Estimated by a model fitted to DFT

4H-SiC (P6$_3$mc), substitutional vanadium on the silicon site adjacent to manganese in an interstitial position / estimated HSE06 / binding energy (neutral pair from neutral constituents, positive = bound): 1.76 eV
wurtzite GaN (P63mc), tungsten replacing a gallium atom beside magnesium at a gallium site / ML-predicted HSE06 / binding energy at E_F = mid-gap: 1.04 eV
wurtzite AlN, Fe replacing an Al atom next to a Si atom occupying a N site / ML-HSE06 / Fermi-level-dependent binding energy at the conduction band's bottom: -0.04 eV
β-Si3N4, 1NN complex of substitutional Si on the N site with Zn occupying one Si site / surrogate HSE06 / binding energy when E_F lies at the conduction band's bottom: -0.72 eV
sinoite (Si2N2O), complex of Cu incorporated on the Si sublattice and interstitial vanadium / estimated HSE06 hybrid DFT / binding energy (positive if they attract) (Cu_Si(0) + vanadium_i(+2) → Cu_Si–vanadium_i(+2)): 3.12 eV
InGaZnO4 (P2/m), Ba on In's site next to La on In's site, an ordered alloy / estimated HSE06 / binding energy for Ba_In(-1) + La_In(0) → Ba_In–La_In(-1): 0.06 eV
diamond cubic Si (Fd-3m), Li_i defect next to one Sb atom in place of a host Si atom / estimated HSE06 / neutral complex dissociation energy: -0.1 eV
α-Al2O3, substitutional Ti on the Al sublattice beside Be substituting for Al / estimated HSE06 / binding energy (positive if they attract) (Be_Al(-1) + Ti_Al(+1) → Be_Al–Ti_Al(0)): 0.77 eV
bulk 2H-WS2, Fe on the W sublattice immediately neighbouring the Ca_W substitutional defect / ML-HSE06 / binding energy of the 0 complex: 0.54 eV
monoclinic HfO2, 1NN complex of Re substituting for Hf with one N atom in an interstitial position / ML-HSE06 / binding energy (positive if they attract) (Re_Hf(+1) + N_i(-3) → Re_Hf–N_i(-2)): 1.38 eV
diamond-cubic Ge (Fd-3m), 1NN complex of substitutional Ga on the Ge site with Be occupying one Ge site / ML-HSE06 / complex binding energy, Be_Ge(-2) + Ga_Ge(-1) → Be_Ge–Ga_Ge(-3): -0.84 eV
bixbyite In2O3, tin substituting for indium beside a sulfur atom occupying an oxygen site / ML-estimated HSE06 / pair binding energy (S_O(+4) + Sn_In(+1) → S_O–Sn_In(+5)): -1.43 eV
In0.5Ga0.5As, with In and Ga in alternate (001) planes (the real alloy is mostly random), nitrogen replacing an arsenic atom next to a nitrogen interstitial / estimated HSE06 / pair binding energy for a Fermi level at mid-gap: 0.98 eV
fluorite CeO2, Ba on the Ce sublattice adjacent to the O vacancy / ML-predicted HSE06 / reaction energy gain for Ba_Ce(-2) + v_O(+2) → Ba_Ce–v_O(0): 1.1 eV
zinc-blende GaAs, complex of aluminum in place of one gallium atom and a copper atom at an interstitial site / surrogate HSE06 / binding energy (Fermi level at mid-gap): 0.07 eV
β-Ga2O3, Cl on O's site next to P on O's site / ML-estimated HSE06 / energy gain upon Cl_O(+1) + P_O(+3) → Cl_O–P_O(+4): -0.68 eV
monoclinic ZrO2 (P21/c), Nb at a site normally held by Zr and an extra N atom between lattice sites side by side / surrogate HSE06 / pair binding energy (Nb_Zr(+1) + N_i(+3) → Nb_Zr–N_i(+4)): 0.03 eV
α-quartz GeO2 (P3121), nearest-neighbor pair of a Ta atom occupying a Ge site and a S atom occupying an O site / ML-HSE06 / binding energy of the complex formed via S_O(0) + Ta_Ge(0) → S_O–Ta_Ge(0): 0.23 eV
2H-MoS2, Te substituting for S directly beside substitutional As on the S site / estimated HSE06 / fixed-charge binding energy (q = -1): -0.04 eV
alpha-quartz SiO2 (P3221), first-neighbour pair formed by interstitial O and a single F interstitial / ML-estimated HSE06 / binding energy in the neutral charge state: 1.91 eV
tetragonal SrTiO3 (I4/mcm), Mn on the Sr site paired with a missing Sr atom / ML-HSE06 / binding energy (positive if they attract) (Mn_Sr(+2) + v_Sr(0) → Mn_Sr–v_Sr(+2)): 0.26 eV
wurtzite ZnO, nearest-neighbour pair of the Na_Zn substitutional defect and Ca on the Zn sublattice / ML-predicted HSE06 / E_B (neutral): 0.08 eV
HfZrO4 (Pc), phosphorus replacing a zirconium atom paired with an oxygen vacancy, an ordered alloy / ML-predicted HSE06 / binding energy (positive if they attract) (between neutral defects): 1.27 eV
h-BN (P63/mmc), C on B's site next to Ta on B's site / ML-HSE06 / defect-pair binding energy for C_B(0) + Ta_B(-1) → C_B–Ta_B(-1): 1.49 eV